Estimated by a model fitted to DFT

According to ML-HSE06, interstitially diffusing P carrying total charge +5 in wurtzite GaN has a migration barrier of 2.45 eV.
According to ML-estimated HSE06, the Mg-on-Hf substitution with O at an interstitial site as its nearest neighbour in monoclinic HfO2 has a reaction energy gain for Mg_Hf(0) + O_i(0) → Mg_Hf–O_i(0) of 1.41 eV.
According to ML-predicted HSE06, the Al_O-Ca_Al pair in alpha-Al2O3 in R-3c (remark: shallow levels aren't counted) has a position of the +2/0 level above the VBM of 4.3 eV.
At the ML-predicted HSE06 level, the Mg_Si-O_i complex in alpha-quartz SiO2 in P3221 shows a binding energy (attraction positive) for Mg_Si(-2) + O_i(0) → Mg_Si–O_i(-2) of 0.6 eV.
At the estimated HSE06 hybrid DFT level, a substitutional vanadium impurity at the C site next to a substitutional Zn impurity at the C site in 3C-carborundum shows a binding energy (isolated defects minus complex) for vanadium_C^• + Zn_C^× -> (vanadium_C-Zn_C)^• of 1.07 eV.
At the ML-estimated HSE06 level, a complex of substitutional Li on the Ga sublattice and an extra, interstitial Ga atom in beta-Ga2O3 in C2/m shows a binding energy (positive if they attract) (Fermi level at the conduction band's bottom) of 2.92 eV.
According to estimated HSE06, a nearest-neighbor pair of a K interstitial and Al on the C site in C in Fd-3m (remark: shallow levels aren't counted) has a ε(+1/0) above the valence band maximum of 0.48 eV.
At the surrogate HSE06 level, a complex of a C_In substitution and a F atom occupying a P site in zinc-blende InP (remark: shallow levels aren't counted) shows a +1/0 ionization level above the VBM of 1.17 eV.